crystal  theory  remark  density [g/cm³]
amorphous Zr34Ti33Hf33 oxide  ML-r²SCAN+rVV10  a learned potential made the glass  6.4
amorphous Zr36Si34Hf19B11 oxide  ML-r²SCAN+rVV10  a learned potential made the glass  4.7
glassy germanium-selenium-sulfur (29 at.% Ge, 61 at.% Se and 10 at.% S)  ML-r²SCAN+rVV10  a learned potential made the glass  3.9
glassy Al21.8Hf17.2O48.8N12.2  ML-r²SCAN+rVV10  a learned potential made the glass  6.6
glassy Si28.4Ta4.2O67.4  ML-r²SCAN+rVV10  a learned potential made the glass  2.9
glassy Ga13.9Sn13.5Zr8.2O64.3  ML-r²SCAN+rVV10  a learned potential made the glass  5.9
glassy Hf15Al12.6Pb11.8O60.6  ML-r²SCAN+rVV10  a learned potential made the glass  7.5
glassy arsenic-antimony-selenium (10 at.% As, 11 at.% Sb and 79 at.% Se)  ML-r²SCAN+rVV10  a learned potential made the glass  4.6
glassy gallium-selenium-sulfur (30 at.% Ga, 31 at.% Se and 39 at.% S)  ML-r²SCAN+rVV10  a learned potential made the glass  3.7
glassy germanium-arsenic-selenium (31 at.% Ge, 10 at.% As and 59 at.% Se)  ML-r²SCAN+rVV10  a learned potential made the glass  4.3
melt-quenched amorphous tungsten-iron-boron (44 at.% W, 42 at.% Fe and 14 at.% B)  ML-DFT-r2SCAN  a learned potential made the glass  13.7
glassy Hf18.6Ca12.8Ga7.4O61.2  ML-r²SCAN+rVV10  a learned potential made the glass  6.6
glassy Zr18.7Al15.4Sn1.8O64.1  ML-r²SCAN+rVV10  a learned potential made the glass  4.7
49.7WO3–14Ta2O5–13.4Al2O3–22.9BaO glass (mol%)  ML-r²SCAN+rVV10  a learned potential made the glass  5.7
glassy arsenic-antimony-tellurium-selenium (22 at.% As, 42 at.% Sb, 18 at.% Te and 18 at.% Se)  ML-r²SCAN+rVV10  a learned potential made the glass  5.6
glassy tungsten-silicon-arsenic (18 at.% W, 73 at.% Si and 9 at.% As)  ML-r²SCAN+rVV10  a learned potential made the glass  6.0
melt-quenched amorphous nickel-titanium-zirconium-silicon (68 at.% Ni, 22 at.% Ti, 5 at.% Zr and 5 at.% Si)  ML-DFT-r2SCAN  a learned potential made the glass  7.6
melt-quenched amorphous iron-niobium-boron (71 at.% Fe, 9 at.% Nb and 20 at.% B)  ML-DFT-r2SCAN  a learned potential made the glass  7.5
glassy germanium-silicon-selenium (52 at.% Ge, 12 at.% Si and 36 at.% Se)  ML-r²SCAN+rVV10  a learned potential made the glass  4.6
amorphous Hf46Al37La17 oxide  ML-r²SCAN+rVV10  a learned potential made the glass  6.9
glassy bismuth-arsenic-antimony-selenium (49 at.% Bi, 21 at.% As, 5 at.% Sb and 25 at.% Se)  ML-r²SCAN+rVV10  a learned potential made the glass  6.9
amorphous Sn62Mg22In16 oxide  ML-r²SCAN+rVV10  a learned potential made the glass  6.1
glassy Si21Hf7.2Al6.2O65.6  ML-r²SCAN+rVV10  a learned potential made the glass  3.7
glassy germanium-antimony-selenium (54 at.% Ge, 19 at.% Sb and 27 at.% Se)  ML-r²SCAN+rVV10  a learned potential made the glass  5.2